Estimated by a model fitted to DFT

crystal  method  remark  result
P4/mmm CuAu(001) on Cmcm Sr3Sn2O7(100)  estimated r2SCAN+rVV10  this method failed a lab check: work of separation  work of separation (WoS) 1.18 J/m2
MnPt(001) [P4/mmm]/Y3Ge5(001) [Fdd2] junction  estimated r2SCAN+rVV10  -  work of separation (WoS) 3.36 J/m2
Mo2B(001) [I4/mcm]/PtIn2(111) [Fm-3m] junction  estimated r2SCAN+rVV10  -  work of separation (WoS) 2.68 J/m2
P63/mmc Sm(0001) on P-6m2 ZrTe(10-11)  estimated r2SCAN+rVV10  -  work of separation (WoS) 2.21 J/m2
LaFeO3(100) [Pnma]/Si3N4(10-10) [P31c] junction  estimated r2SCAN+rVV10  -  work of separation (WoS) 4.07 J/m2
BaAg5(10-10) [P6/mmm]/Os(10-10) [P6_3/mmc] junction  estimated r2SCAN+rVV10  -  work of separation (WoS) 2.59 J/m2
K(110) on B-ended MgB2(10−14) (aluminium diboride structure)  estimated r2SCAN+rVV10  this method has passed no lab check, and failed one on pairs that react  interfacial cleavage energy 1.01 J/m2
K2S3(100) [Cmc2_1]/ScNbO4(110) [P2/c] junction  estimated r2SCAN+rVV10  -  work of separation (WoS) 0.57 J/m2
P42/nmc Nb4O5(201) on I41md NbP(101)  estimated r2SCAN+rVV10  -  work of separation (WoS) 2.58 J/m2
LaInO3(010) (orthorhombic perovskite structure) with a Cu(111) overlayer  estimated r2SCAN+rVV10  this method failed a lab check: a work of adhesion's change between two substrates  interfacial cleavage energy 2 J/m2
InTe(110) [Fm-3m]/MgRh2O4(110) [Fd-3m] junction  estimated r2SCAN+rVV10  this method failed a lab check: work of separation  work of separation (WoS) 2.35 J/m2
SrTl(100) [Pm-3m]/Ru5Si3(010) [Pbam] junction  estimated r2SCAN+rVV10  -  work of separation (WoS) 2.54 J/m2
TaSe3(001) [P2_1/m]/NbO(110) [Pm-3m] junction  estimated r2SCAN+rVV10  -  work of separation (WoS) 1.39 J/m2
Tm(10-11) [P6_3/mmc]/Ca3VN3(001) [Cmcm] junction  estimated r2SCAN+rVV10  this method failed a lab check: work of separation  work of separation (WoS) 2.13 J/m2
V3Ge(110) [Pm-3n]/Na2Se(110) [Fm-3m] junction  estimated r2SCAN+rVV10  this method failed a lab check: work of separation  work of separation (WoS) 1.49 J/m2
TiC(100) [Fm-3m]/Hf3AlN(001) [Cmcm] junction  estimated r2SCAN+rVV10  -  work of separation (WoS) 3.41 J/m2
Pm-3m NiAl(110) on C2/m As2Te3(100)  estimated r2SCAN+rVV10  this method failed a lab check: work of separation  work of separation (WoS) 0.69 J/m2
Au(100) [Fm-3m]/MoO2(10-1) [P2_1/c] junction  estimated r2SCAN+rVV10  -  work of separation (WoS) 0.71 J/m2
MgSiAs2(001) [I-42d]/ZnTe(100) [F-43m] junction  estimated r2SCAN+rVV10  -  work of separation (WoS) 1.29 J/m2
Al(100) [Fm-3m]/LaMg(110) [Pm-3m] junction  estimated r2SCAN+rVV10  -  work of separation (WoS) 2.11 J/m2
V3Sn(110) [Pm-3n]/Rb2Se(110) [Fm-3m] junction  estimated r2SCAN+rVV10  this method failed a lab check: work of separation  work of separation (WoS) 1.08 J/m2
NbN(110) (rock salt structure) with a Ga(010) overlayer  estimated r2SCAN+rVV10  this method has passed no lab check, and failed one on pairs that react  interfacial cleavage energy 2.56 J/m2
Ti3B4(001) [Immm]/WB(112) [I4_1/amd] junction  estimated r2SCAN+rVV10  -  work of separation (WoS) 4.68 J/m2
Bi4Se3(0001) [R-3m]/BaAg5(0001) [P6/mmm] junction  estimated r2SCAN+rVV10  -  work of separation (WoS) 1.06 J/m2